# Predictions of a model fitted to DFT

| Crystal | Theory | Remark | Estimated Tauc gap [eV] |
|---|---|---|---|
| amorphous In68Zn21W11 oxide | ML-r2SCAN with HSE06's shift | a learned potential made the glass; this method failed a lab check | 2.75 |